These calculated values have been blurred a little, so none is exact

Calculations on the W_Hf–V_Zr pair in ordered Hf0.5Zr0.5O2 (No. 7) (atomically ordered alloy) with approximate HSE06 (remark: a level of W_Hf–v_Zr may be missing) yield a transition level above valence band (-3/-4) of 4.47 eV.

Calculations on the Al_Si–F_O pair in sinoite (disilicon dinitride oxide) with approximate HSE06 yield a transition level above valence band (0/-2) of 4.85 eV.

Calculations on the O_N–V_N pair in β-silicon nitride (No. 176) with approximate HSE06 (remark: the host may rearrange around O_N–v_N(-3); the host may rearrange around O_N–v_N(-4); O_N–v_N(-4) may not be converged) yield a transition level above valence band (-3/-4) of 4.98 eV.

With approximate HSE06, we obtain for Sc on Ti's site next to Sc on Ti's site in tetragonal SrTiO3 (I4/mcm) (remark: sensitive to the host's soft mode; the perfect host can distort, which the reference lacks) a transition level above valence band (0/-2) of 0.46 eV.

With approximate HSE06, we obtain for the F_O–V_Zn pair in zinc(II) oxide a transition level above valence band (+1/0) of 0.31 eV.

Calculations on the F_O–Si_Hf pair in hafnon (hafnium orthosilicate) with approximate HSE06 (remark: F_O–Si_Hf(-5) can rearrange into a lower defect; some electrons of F_O–Si_Hf(-5) may be the host's own; F_O–Si_Hf(-5) may not be converged) yield a transition level above valence band (-1/-5) of 6.59 eV.

With approximate HSE06, we obtain for N on O's site next to a vacancy of Al in rhombohedral LaAlO3 (R-3c) (remark: the host may rearrange around N_O–v_Al(+4)) a transition level above valence band (+4/+2) of 1.25 eV.

Calculations on the C_O–Mg_Zr pair in monoclinic zirconium oxide with approximate HSE06 yield a transition level above valence band (+2/0) of 3.45 eV.

With approximate HSE06, we obtain for Cl on S's site next to a vacancy of W in 2H-WS2 (P63/mmc) a transition level above valence band (-1/-2) of 0.81 eV.

With approximate HSE06, we obtain for the Sr_Hf–Sr_Hf pair in monoclinic hafnium dioxide (No. 14) (remark: the host may rearrange around Sr_Hf–Sr_Hf(+1); a lower state of Sr_Hf–Sr_Hf(+1) may be missing; the host may rearrange around Sr_Hf–Sr_Hf(0)) a transition level above valence band (+1/0) of 1.01 eV.

With approximate HSE06, we obtain for the C_B–Si_B pair in hexagonal boron nitride a transition level above valence band (+1/0) of 3.14 eV.

With approximate HSE06, we obtain for the P_Si–Sb_Si pair in silicon a transition level above valence band (+1/0) of 0.87 eV.

Calculations on the B_Al–C_N pair in aluminum nitride with approximate HSE06 yield a transition level above valence band (0/-1) of 1.84 eV.

Calculations on the Nb_Sn–V_O pair in tetragonal rutile stannic oxide with approximate HSE06 (remark: at or just beyond a band edge in HSE06) yield a transition level above valence band (+1/0) of 2.89 eV.

Calculations on the Zn_Ga–Zn_Ga pair in monoclinic gallia with approximate HSE06 yield a transition level above valence band (0/-1) of 0.69 eV.

Calculations on the As_Te–As_Te pair in cadmium telluride with approximate HSE06 (remark: a lower state of As_Te–As_Te(-1) may be missing) yield a transition level above valence band (-1/-2) of 0.43 eV.

With approximate HSE06, we obtain for a vacancy of F next to interstitial H in CaF2 (Fm-3m) (remark: the atom fills the vacancy) a transition level above valence band (+2/0) of 4.79 eV.

Calculations on the Ca_Al–N_O pair in alpha-aluminium oxide with approximate HSE06 (remark: Ca_Al–N_O(+5) may not be converged; Ca_Al–N_O(+4) can rearrange into a lower defect; Ca_Al–N_O(+4) may not be converged; the host may rearrange around Ca_Al–N_O(+4)) yield a transition level above valence band (+5/+4) of 0.41 eV.

With approximate HSE06, we obtain for the point defect C_O in A-type lanthanum(III) oxide (remark: the host may rearrange around C_O(+6); C_O(+6) may not be converged; the host may rearrange around C_O(+4)) a transition level above valence band (+6/+4) of 2.02 eV.

With approximate HSE06, we obtain for the Sn_Ga–V_In pair in IGZO (No. 10) (atomically ordered alloy) (remark: Sn_Ga–v_In(-1) can rearrange into a lower defect; Sn_Ga–v_In(-2) can rearrange into a lower defect; Sn_Ga–v_In can rearrange into a lower defect) a transition level above valence band (-1/-2) of 1.58 eV.

Calculations on the V_Si–F_i pair in zinc-blende Si0.5Ge0.5 (atomically ordered alloy) with approximate HSE06 (remark: v_Si–F_i(0) can rearrange into a lower defect; v_Si–F_i(-1) can rearrange into a lower defect) yield a transition level above valence band (0/-1) of 0.64 eV.

With approximate HSE06, we obtain for the B_Ga–S_As pair in gallium(III) arsenide a transition level above valence band (+1/0) of 1.76 eV.

Calculations on the Hf_Y–Hf_Y pair in cubic yttrium(III) oxide with approximate HSE06 yield a transition level above valence band (0/-1) of 5.55 eV.

With approximate HSE06, we obtain for the V_Zr–H_i pair in zirconium orthosilicate (No. 141) (remark: the host may rearrange around v_Zr–H_i(+1)) a transition level above valence band (+1/-1) of 1.7 eV.

Calculations on the Be_Si–O_i pair in 4H-silicon carbide with approximate HSE06 (remark: Be_Si–O_i can rearrange into a lower defect) yield a transition level above valence band (0/-1) of 1.35 eV.

With approximate HSE06, we obtain for the C_Si–Na_i pair in α-quartz silicon dioxide (remark: C_Si–Na_i can rearrange into a lower defect) a transition level above valence band (+1/0) of 5.7 eV.

With approximate HSE06, we obtain for the Fe_Ga–In_Ga pair in gallium(III) nitride a transition level above valence band (+1/0) of -0.43 eV.

With approximate HSE06, we obtain for the Sn_In–Zn_In pair in bixbyite indium sesquioxide (No. 206) a transition level above valence band (+1/0) of -0.11 eV.

With approximate HSE06, we obtain for the point defect V_O in magnesia a transition level above valence band (+1/0) of 3.17 eV.